These calculated values have been blurred a little, so none is exact.

The approximate r2SCAN result for the energy of the lowest-lying structure found with net charge -1 and pair distance 3.61 Å, referenced to the closest pair of Zn on the Sn site complexed with F on the O site (Zn_Sn–F_O) in rutile SnO2 (P4_2/mnm) is 0.84 eV.
Density functional theory with approximate r2SCAN puts the energy of the lowest-lying structure found with net charge 0 and pair distance 4.8 Å, referenced to the closest pair for Sc on the Hf site complexed with F on the O site (Sc_Hf–F_O) in ferroelectric orthorhombic HfO2 at 0.27 eV.
The table lists the approximate r2SCAN energy of the lowest-lying structure found with net charge 0 and pair distance 4.77 Å, referenced to the closest pair for N on the S site complexed with Cl on the S site (N_S–Cl_S) in 2H-MoS2 (P6_3/mmc) as about 0.4 eV.
Property: energy of the lowest-lying structure found with net charge -1 and pair distance 4.7 Å, referenced to the closest pair; system: Te on the As site complexed with Cu on the Ga site (Te_As–Cu_Ga) in GaAs; approximate r2SCAN value: about 0.5 eV.
What does approximate r2SCAN give for the energy of the lowest-lying structure found with net charge -1 and pair distance 4.12 Å, referenced to the closest pair of F on the O site complexed with C on the O site (F_O–C_O) in ferroelectric orthorhombic HfO2? about 0.50 eV.
With approximate r2SCAN, the energy of the lowest-lying structure found with net charge -1 and pair distance 4.56 Å, referenced to the closest pair for Nb on Zr's site next to Sr on Zr's site in monoclinic ZrO2 (P21/c) is about 0.46 eV.
For the energy of the lowest-lying structure found with net charge -2 and pair distance 3.85 Å, referenced to the closest pair for a substitutional B dopant complexed with a substitutional B dopant (B_Si–B_Si) in Si, the approximate r2SCAN value is -0.68 eV.
The short answer is that the approximate r2SCAN energy of the lowest-lying structure found with net charge -2 and pair distance 3.56 Å, referenced to the closest pair for a substitutional Mg dopant complexed with a substitutional Ge dopant (Mg_C–Ge_C) in cubic diamond (C) is about -1.6 eV.
We report the approximate r2SCAN energy of the lowest-lying structure found with net charge -3 and pair distance 4.05 Å, referenced to the closest pair for N on the O site complexed with Ca on the Zr site (N_O–Ca_Zr) in monoclinic ZrO2 (P2_1/c) as -0.53 eV.
